Surrogate-model predictions

According to ML-r2SCAN+rVV10, cubic Rb₂PbCl₆(110) with a cubic InP(110) overlayer has an interfacial work of separation of 0.82 J/m².
At the ML-r2SCAN+rVV10 level, the Be(0001)/PbWO₄(001) interface (remark: this method failed a lab check: a work of adhesion's change between two substrates) shows an interfacial work of separation of 0.64 J/m².
According to ML-r2SCAN+rVV10, rhombohedral GaF₃(101̄4) with a cubic BaSe(100) overlayer has an interfacial work of separation of 0.79 J/m².
According to ML-r2SCAN+rVV10, Fm-3m YH2(110) on Cmcm Hf3AlN(021) has an interfacial work of separation of 1.99 J/m².
According to ML-r2SCAN+rVV10, rhombohedral KPrO₂(101̄4) with a tetragonal CoPt(001) overlayer (remark: this method failed a lab check: work of separation) has an interfacial work of separation of 1.14 J/m².
At the ML-r2SCAN+rVV10 level, tetragonal NbP(001) with a bcc W(110) overlayer shows an interfacial work of separation of 4.9 J/m².
According to ML-r2SCAN+rVV10, orthorhombic Sr₂Nb₂O₇(010) with a hexagonal NbAu₂(112̄0) overlayer (remark: this method failed a lab check: work of separation) has an interfacial work of separation of 1.3 J/m².
At the ML-r2SCAN+rVV10 level, the Ce(001)/BaO-terminated BaTiO₃(001) interface (remark: this method failed a lab check: a work of adhesion's change between two substrates) shows an interfacial work of separation of 1.08 J/m².
At the ML-r2SCAN+rVV10 level, Cmcm NiB(010) on P63/mmc Re(10-11) shows an interfacial work of separation of 4.57 J/m².
According to ML-r2SCAN+rVV10, orthorhombic Al₂TiO₅(010) with a monoclinic TaTe₂(201̄) overlayer (remark: this method failed a lab check: work of separation) has an interfacial work of separation of 0.36 J/m².
At the ML-r2SCAN+rVV10 level, P63/mmc Ti2AlC(0001) on P4/mmm BaNb7O9(001) shows an interfacial work of separation of 2.48 J/m².
According to ML-r2SCAN+rVV10, Pm-3m YbHg(100) on Ia-3 Lu2O3(100) (remark: this method failed a lab check: work of separation) has an interfacial work of separation of 1.58 J/m².
According to ML-r2SCAN+rVV10, monoclinic AlNbO₄(110) with a fcc Au(100) overlayer (remark: this method failed a lab check: work of separation) has an interfacial work of separation of 0.73 J/m².
At the ML-r2SCAN+rVV10 level, rhombohedral LiPb(011̄2) with a hexagonal LiPd(0001) overlayer shows an interfacial work of separation of 2.13 J/m².
According to ML-r2SCAN+rVV10, half-Heusler ThNiSn(110) with a L21 Co₂FeAl(110) overlayer (remark: this method failed a lab check: work of separation) has an interfacial work of separation of 3 J/m².
According to ML-r2SCAN+rVV10, P42/mnm RuO2(100) on P63/mmc NiAs(10-10) has an interfacial work of separation of 1.24 J/m².
According to ML-r2SCAN+rVV10, the Ir(001)/Ta₂C(0001) interface (remark: this method has passed no lab check, and failed one on pairs that react) has an interfacial work of separation of 7.35 J/m².
At the ML-r2SCAN+rVV10 level, C2/m TiO(001) on P-6m2 ZrTe(11-20) shows an interfacial work of separation of 1.83 J/m².
At the ML-r2SCAN+rVV10 level, Pm-3n V3Sb(100) on R-3c Al2O3(01-12) (remark: this method failed a lab check: work of separation) shows an interfacial work of separation of 2.12 J/m².
At the ML-r2SCAN+rVV10 level, Fm-3m CsF(100) on F-43m GaAs(100) shows an interfacial work of separation of 0.37 J/m².
According to ML-r2SCAN+rVV10, the Al(111)/N-terminated ε-TaN-structured TaN(112̄1) interface (remark: this method has passed no lab check, and failed one on pairs that react) has an interfacial work of separation of 2.41 J/m².
According to ML-r2SCAN+rVV10, tetragonal Zr₃Te(110) with a cubic LuPd(110) overlayer has an interfacial work of separation of 2.86 J/m².
According to ML-r2SCAN+rVV10, I4/mcm CoSn2(110) on Pnma BaI2(001) (remark: this method failed a lab check: work of separation) has an interfacial work of separation of 0.51 J/m².
At the ML-r2SCAN+rVV10 level, trigonal MgBr₂(0001) with a cubic CeO₂(111) overlayer shows an interfacial work of separation of 0.32 J/m².